Surrogate-model predictions

hexagonal CoSn (0001)/cubic HfRu (110) junction | ML-estimated r2SCAN+rVV10 | ideal work of separation 4.35 J/m2
hexagonal scandium diboride (10-11)/orthorhombic Zr3AlN (021) junction | ML-estimated r2SCAN+rVV10 | ideal work of separation 3.62 J/m2
cubic LaCd (110)/cubic tantalum (110) junction | ML-estimated r2SCAN+rVV10 | ideal work of separation 2.66 J/m2
cubic boron nitride (110)/silica (100) (I-42d) junction | ML-estimated r2SCAN+rVV10 | ideal work of separation 1.29 J/m2
cubic YbPd (110)/cubic cobalt (111) junction | ML-estimated r2SCAN+rVV10 | ideal work of separation 2.55 J/m2
hexagonal osmium (10-10)/cubic lead telluride (110) junction | ML-estimated r2SCAN+rVV10 (remark: this method failed a lab check: work of separation) | ideal work of separation 1.76 J/m2
monoclinic hafnium tritelluride (001)/orthorhombic BiTi8O7 (010) junction | ML-estimated r2SCAN+rVV10 | ideal work of separation 1.32 J/m2
tetragonal Pt3Ge (211)/hexagonal LaGa2 (10-11) junction | ML-estimated r2SCAN+rVV10 | ideal work of separation 2.97 J/m2